Surrogate-model predictions

monoclinic HfO2, Lu on Hf's site next to Sn on Hf's site by ML-HSE06 -> binding energy evaluated at mid-gap 0.06 eV